Estimated by a model fitted to DFT

ML-HSE06 gives the Al_Hf-Re_Hf pair in HfO2 (Pca21) (remark: shallow levels aren't counted) a thermodynamic charge transition level (-5/-6) from the valence band of 5.74 eV.